| crystal | space group | system | theory | remark | result |
|---|---|---|---|---|---|
| KHoSiS4 | P21 | - | ML-r2SCAN+rVV10 | - | transverse contraction ratio 0.246 |
| NaZr3TcAgF18 | C2 | - | ML-r2SCAN shifted to the HSE06 gap | - | Abbe number V_d 51.4 |
| Tl4SnS4 | Pnma | - | ML-r²SCAN | - | specific heat capacity at constant volume c_V (T = 298 K) 0.200 J g⁻¹ K⁻¹ |
| Ta2B on AlGaN2(10-10) | - | - | ML-r2SCAN with HSE06 band edges | this method failed a lab check | p-SBH 2.70 eV |
| amorphous Si16Ge23Te55Se6 | - | - | ML-r2SCAN+rVV10 | a learned potential made the glass | average bond length d_avg 2.587 angstrom |
| Sr6RhAl(BO3)6 | R-3 | at 300 K | ML-r²SCAN | - | c-axis lattice thermal conductivity 4.1 W/(m K) |
| Ca2CuGe2O7 | P-421m | at 300 K | ML-r²SCAN | - | median lifetime of heat-carrying phonons 1.12 ps |
| Na2CdSiS4 | I-4 | - | ML-r2SCAN with spin–orbit coupling | - | spin splitting of the valence band 0.12 meV |